| Formula | Symmetry | Method | Ranganathan–Ostoja-Starzewski anisotropy index |
|---|---|---|---|
| tetragonal Mg₃ZrGa₂ | P4/mmm | ML-r2SCAN | 1.07 |
| Ba2Sc6Ag6Sb8P | I4mm | ML-r²SCAN+rVV10 | 0.32 |
| C12F10WN2O6 | C2/c | ML-r²SCAN+rVV10 | 3.7 |
| cubic CuSO₄ | P4₃32 | ML-r²SCAN+U | 0.53 |
| Ba2Zr9In3B4Rh12 | P4/mmm | ML-r2SCAN | 0.87 |
| tetragonal LaHfRh₂Zn | I4̄m2 | ML-r2SCAN | 1.49 |
| YScGeIr | P21/m | ML-r2SCAN | 1.16 |
| monoclinic CuCs₅S₈ | C2 | ML-r2SCAN | 0.65 |
| rhombohedral Sc₁₇B₂MoC₉ | R3̄m | ML-r2SCAN | 0.45 |
| hexagonal NiZn₂Al | P6₃/mmc | ML-r2SCAN | 0.33 |
| cubic Ba₂ScGeO₆ | Fm3̄m | ML-r2SCAN | 0.098 |
| cubic RhIn₆Ga₂O₈ | Fm3̄m | ML-r2SCAN | 0.40 |
| Mg3Zr3BeNi2O12 | P1 | ML-r²SCAN+U | 0.172 |
| triclinic Y₃Co₂Pd₆Pt₄Se | P1 | ML-r2SCAN | 0.54 |
| orthorhombic CaMnIr₆Rh₃Pb | Amm2 | ML-r2SCAN | 0.56 |
| orthorhombic CaAg₆Al₆ | Immm | ML-r2SCAN | 0.30 |